Learned estimates of DFT results for possibly hypothetical materials (not simulated directly)

ML-r2SCAN+rVV10 run on amorphous Hf49Si42In9 oxide (remark: a learned potential made the glass) finished: average nearest-neighbor bond length = 1.952 Å